Estimates, from a fitted model

Columns: ML-estimated indentation hardness [GPa]; ML-estimated bulk modulus [GPa]
Bi0.88Sb1.12Al is 2.13, 47.4
Y3CuGeS7 is 5.2, 72
Mo0.6Cr0.4O3 is 3.21, 30.9
GeAu is 2.04, 95
Fm-3m Ta0.89W0.11C is 19.3, 352
GeB2Cl5 is 1.26, 8.8
LaIrIn3 is 3.41, 82
SeF5.2I0.8 is 1.33, 11.9
I4/mcm Rh0.97Ni0.03Pb2 is 2.48, 87
Mn2SnB is 5.4, 110
Ga2P is 4.46, 61
Fe0.9Ni0.1As is 8.0, 126
Rb0.97Cs0.03CdF3 is 1.36, 59
Mn2Ag is 2.66, 87
Nb5GeGa2 is 10.2, 179
hexagonal Cs3P (P63/mmc) is 0.63, 12.9